Machine-learning estimates, not calculations

1. film of cubic antiperovskite K3OI (100) on pyroxene-type BiGaO3 (001): surrogate r2SCAN+rVV10 interfacial work of separation 1.49 J m⁻²
2. P63mc AlN(10-10) on Pnnm FeAs2(001): surrogate r2SCAN+rVV10 interfacial work of separation 1.96 J m⁻²
3. film of B2 NdHg (110) on cubic RuAl (111): surrogate r2SCAN+rVV10 interfacial work of separation 3.67 J m⁻²
4. film of tetragonal CdSnAs2 (110) on orthorhombic CaCl2 (110): surrogate r2SCAN+rVV10 interfacial work of separation 0.32 J m⁻²
5. film of C11b TaNi2 (112) on cubic ScSb (100): surrogate r2SCAN+rVV10 interfacial work of separation 2.44 J m⁻²
6. film of monoclinic Al2O3 (100) on tetragonal BaO2 (110): surrogate r2SCAN+rVV10 interfacial work of separation 0.77 J m⁻²
7. film of hexagonal Be (0001) on rhombohedral LiRhO2 (10-14): surrogate r2SCAN+rVV10 (remark: this method failed a lab check: work of separation) interfacial work of separation 2.56 J m⁻²
8. film of tetragonal NbAs (001) on trigonal Sc2C (01-11): surrogate r2SCAN+rVV10 interfacial work of separation 3.04 J m⁻²
9. film of face-centered cubic Pt (111) on monoclinic ZrTe3 (001): surrogate r2SCAN+rVV10 interfacial work of separation 1.51 J m⁻²
10. film of hexagonal Tm (0001) on B2 NdCd (111): surrogate r2SCAN+rVV10 interfacial work of separation 2.21 J m⁻²
11. film of tetragonal Mo3B2 (100) on cubic Sc3InN (110): surrogate r2SCAN+rVV10 interfacial work of separation 3.02 J m⁻²
12. film of zircon-type ZrSiO4 (110) on NaCl-type NaI (100): surrogate r2SCAN+rVV10 interfacial work of separation 0.32 J m⁻²
13. film of L12 VRh3 (110) on tetragonal Mo2B (001): surrogate r2SCAN+rVV10 interfacial work of separation 5.26 J m⁻²
14. film of trigonal MgO2H2 (0001) on rhombohedral B6As (0001): surrogate r2SCAN+rVV10 interfacial work of separation 0.36 J m⁻²
15. film of B2 TmTl (111) on trigonal MgI2 (0001): surrogate r2SCAN+rVV10 (remark: this method failed a lab check: work of separation) interfacial work of separation 0.53 J m⁻²
16. film of cubic AlP (110) on tetragonal PbTiO3 (100): surrogate r2SCAN+rVV10 interfacial work of separation 1.08 J m⁻²
17. film of hexagonal MoP (10-11) on orthorhombic PdSe2 (001): surrogate r2SCAN+rVV10 (remark: this method failed a lab check: work of separation) interfacial work of separation 1.61 J m⁻²
18. film of CsCl-type TiTc (100) on hexagonal ZrB2 (0001): surrogate r2SCAN+rVV10 interfacial work of separation 6.05 J m⁻²
19. film of cubic AlAs (110) on cubic OsSi (100): surrogate r2SCAN+rVV10 interfacial work of separation 2.21 J m⁻²
20. film of hexagonal Mn5Ge3 (10-10) on scheelite ZrGeO4 (001): surrogate r2SCAN+rVV10 (remark: this method failed a lab check: work of separation) interfacial work of separation 1.06 J m⁻²
21. film of rhombohedral CaCN2 (01-12) on cubic SnTe (100): surrogate r2SCAN+rVV10 interfacial work of separation 0.37 J m⁻²
22. CuAu (101) bonded to β-YF3-structured YF3 (010): surrogate r2SCAN+rVV10 (remark: this method failed a lab check: a work of adhesion's change between two substrates) interfacial work of separation 0.38 J m⁻²
23. film of monoclinic Pt5Se4 (001) on hexagonal CdS (11-20): surrogate r2SCAN+rVV10 (remark: this method failed a lab check: work of separation) interfacial work of separation 0.55 J m⁻²
24. film of monoclinic Pt6Si5 (001) on hexagonal Cd (0001): surrogate r2SCAN+rVV10 interfacial work of separation 1.97 J m⁻²
25. film of orthorhombic ScSi (001) on pyrite-type PdAs2 (110): surrogate r2SCAN+rVV10 interfacial work of separation 1.94 J m⁻²
26. film of cubic Mo3Si (111) on tetragonal SrO2 (001): surrogate r2SCAN+rVV10 (remark: this method failed a lab check: work of separation) interfacial work of separation 4.45 J m⁻²
27. Os(0001) on TiSi2(010) (C49 structure): surrogate r2SCAN+rVV10 (remark: this method has passed no lab check, and failed one on pairs that react) interfacial work of separation 4.54 J m⁻²
28. film of cubic ZrRh3 (110) on orthorhombic YGe (001): surrogate r2SCAN+rVV10 interfacial work of separation 3.87 J m⁻²
29. film of rutile-type IrO2 (100) on B1 ThSe (100): surrogate r2SCAN+rVV10 interfacial work of separation 4.45 J m⁻²
30. film of tetragonal AlInP2 (100) [zincblende (110)] on antiferroelectric PbZrO3 (100): surrogate r2SCAN+rVV10 interfacial work of separation 1.08 J m⁻²
31. film of cubic Nb3Pt (100) on cubic Nb3Al2C (100): surrogate r2SCAN+rVV10 interfacial work of separation 4.92 J m⁻²
32. film of trigonal Sb2Te (0001) on orthorhombic BaAu2P4 (111): surrogate r2SCAN+rVV10 (remark: this method failed a lab check: work of separation) interfacial work of separation 0.75 J m⁻²